Machine-learning estimates, not calculations

formula; functional; remark; work of interfacial separation [J/m^2]
L12 ThRh₃(111)/orthorhombic Cu₃Ge(001) stack; ML-estimated r2SCAN+rVV10; -; 3.24
Fm-3m TiC(100) on F-43m ScPdSb(110); ML-estimated r2SCAN+rVV10; this method failed a lab check: work of separation; 1.68
F-43m NiMnSb(100) on Pmn21 Ag3PS4(100); ML-estimated r2SCAN+rVV10; this method failed a lab check: work of separation; 1.75
cubic SrO(100)/monoclinic LaNbO₄(010) stack; ML-estimated r2SCAN+rVV10; -; 0.67
P42/mnm SnO2(101) on Pnma InSbS3(001); ML-estimated r2SCAN+rVV10; -; 0.68
Pm-3m NiAl(110) on R-3c IrF3(10-14); ML-estimated r2SCAN+rVV10; this method failed a lab check: work of separation; 3.11
Pmmn Cu3Al(001) on Pmn21 Cu3PSe4(110); ML-estimated r2SCAN+rVV10; this method failed a lab check: work of separation; 1.05
bcc Li(110)/scheelite CaWO₄(101) stack; ML-estimated r2SCAN+rVV10; this method failed a lab check: work of separation; 1.03